Machine-learning estimates, not calculations

Crystal	Theory	Work of separation W_sep [J m⁻²]
P-4m2 InGaAs2(100) [zincblende (110)]/Fd-3m Gd2Sn2O7(110)	estimated r2SCAN+rVV10	0.68
Pa-3 CuS2(100)/I4/mmm TiGa3(001)	estimated r2SCAN+rVV10	2.5
Ibam V6Si5(110)/I4/mmm WSi2(001)	estimated r2SCAN+rVV10	3.6
Pnma PdGe(111)/Cmcm TaB(111)	estimated r2SCAN+rVV10	3.14